Machine-learning estimates, not calculations

* zinc-blende GaAs (space group F-43m), Zn occupying one Ga site paired with substitutional Nb on the Ga site at nearest-neighbour distance: ML-HSE06 pair binding energy for a Fermi level at the valence band's top 0.57 eV
* HfZrO4 (space group Pc), single Ta atom replacing Zr with substitutional Ti on the Zr site as its nearest neighbour, an ordered alloy: ML-estimated HSE06 fixed-charge binding energy (q = -2) 0.08 eV
* 4H-SiC, O in place of one Si atom next to interstitial Li: ML-predicted HSE06 binding energy evaluated at the valence band's top -0.01 eV
* zinc-blende GaP, F-on-P substitution directly beside the F-on-P substitution: estimated HSE06 complex binding energy, F_P(+2) + F_P(+2) → F_P–F_P(+4) -0.68 eV
* β-Ga2O3, one O atom in an interstitial position paired with the Te_O substitutional defect at nearest-neighbour distance: estimated HSE06 binding energy of the pair in charge state +5 0.72 eV
* sapphire (Al2O3), K interstitial with Fe at a site normally held by Al as its nearest neighbour: estimated HSE06 stabilization energy of the pair in Fe_Al(-2) + K_i(+1) → Fe_Al–K_i(-1) 1.59 eV
* α-quartz SiO2, complex of B substituting for Si and Sb replacing a Si atom: ML-HSE06 binding energy (attraction positive) for B_Si(-1) + Sb_Si(+1) → B_Si–Sb_Si(0) 1.48 eV
* hexagonal GaN, Y on Ga's site next to Zn on Ga's site: ML-predicted HSE06 equilibrium binding energy at mid-gap 0.05 eV
* silicon, Li_i interstitial beside Sb replacing a Si atom: surrogate HSE06 binding energy, neutral complex from neutral partners -0.1 eV
* w-AlN, Ba replacing an Al atom next to Hf on the Al site: ML-estimated HSE06 defect-pair binding energy for Ba_Al(-1) + Hf_Al(0) → Ba_Al–Hf_Al(-1) 0.36 eV
* bixbyite In2O3, substitutional Zn on the In site with Y occupying one In site as its nearest neighbour: ML-estimated HSE06 pair binding energy (Y_In(0) + Zn_In(-1) → Y_In–Zn_In(-1)) 0.08 eV
* m-HfO2, complex of a P_O substitution and an extra, interstitial Cu atom: ML-predicted HSE06 binding energy (positive if they attract) (between neutral defects) 3.82 eV
* bulk 2H-MoS2, Cu_i defect in the first coordination shell of substitutional N on the S site: ML-predicted HSE06 fixed-charge binding energy (q = 0) 1.18 eV
* ceria (CeO2) (space group Fm-3m), substitutional Sc on the Ce site paired with an extra H atom between lattice sites at nearest-neighbour distance: estimated HSE06 binding energy (positive if they attract) (between neutral defects) 3.21 eV
* crystalline InGaZnO4, with Ga and Zn ordered in rows, complex of Lu replacing an In atom and a Sc_Zn substitution: surrogate HSE06 binding energy of the +1 complex 0.08 eV
* germanium, single In atom replacing Ge immediately neighbouring Al at a site normally held by Ge: estimated HSE06 association energy for Al_Ge(-1) + In_Ge(-1) + h⁺ → Al_Ge–In_Ge(-1) -0.27 eV
* cuprite Cu2O, Na on Cu's site next to Sb on Cu's site: ML-HSE06 binding energy with pair and constituents neutral 0.15 eV
* wurtzite ZnO, Mn on Zn's site next to Na on Zn's site: ML-HSE06 pair binding energy at total charge -1 0.07 eV
* cubic diamond (C), As_C-Cu_i pair: ML-HSE06 fixed-charge binding energy for As_C(+1) + Cu_i(+1) → As_C–Cu_i(+2) -1.3 eV
* orthorhombic Si2N2O, nearest-neighbor pair of Ti on the Si site and a S_O substitution: ML-predicted HSE06 binding energy of the +3 complex 1.58 eV
* anatase TiO2, single Ca atom replacing Ti as a nearest neighbour of Zn at a site normally held by Ti: surrogate HSE06 binding energy (positive if they attract) (between neutral defects) 0.83 eV
* hexagonal La2O3, substitutional Li on the La sublattice paired with Sr on the La site: estimated HSE06 energy released by the reaction Li_La(0) + Sr_La(-1) → Li_La–Sr_La(-1) 0.44 eV
* zinc-blende GaSb (space group F-43m), nearest-neighbour pair of Na at an interstitial site and a single Cl interstitial: surrogate HSE06 binding energy (positive if they attract) (between neutral defects) 0.87 eV
* bulk hexagonal BN, Na at a site normally held by B paired with Ag occupying one B site at nearest-neighbour distance: ML-HSE06 binding energy of the +2 complex 2.5 eV
* alpha-tin monoxide (space group P4/nmm, tetragonal), complex of carbon at an interstitial site and vanadium at an interstitial site: estimated hybrid DFT (HSE06) association energy (positive means attraction) for C_i[1+] + vanadium_i[2+] ⇌ (C_i–vanadium_i)[3+] 0.77 eV
* β-Si3N4, B replacing a Si atom next to substitutional Y on the Si sublattice: ML-predicted HSE06 binding energy associated with B_Si(0) + Y_Si(+1) → B_Si–Y_Si(+1) 1.33 eV
* tetragonal SrTiO3 (space group I4/mcm), nearest-neighbour pair of a single P atom replacing O and one Cl atom in an interstitial position: estimated HSE06 fixed-charge binding energy for P_O(+5) + Cl_i(0) → P_O–Cl_i(+5) 0.46 eV
* monoclinic ZrO2, C_O substitution paired with a vacant Zr site: ML-estimated HSE06 neutral binding energy 9.08 eV
* rutile SnO2, Na on Sn's site next to Nb on Sn's site: ML-predicted HSE06 energy gain upon Na_Sn(-2) + Nb_Sn(+1) → Na_Sn–Nb_Sn(-1) 1.62 eV
* cubic CaF2, Ta_Ca-F_i complex: estimated HSE06 neutral complex dissociation energy 6.71 eV
* 2H-WSe2, 1NN complex of one Mn atom in an interstitial position with the Ti-on-W substitution: surrogate HSE06 binding energy of the 0 complex 1.92 eV
* hexagonal GeO2, vacancy on the O sublattice next to Cd occupying one Ge site: ML-estimated HSE06 complex binding energy, Cd_Ge(-1) + v_O(+2) → Cd_Ge–v_O(+1) 2.95 eV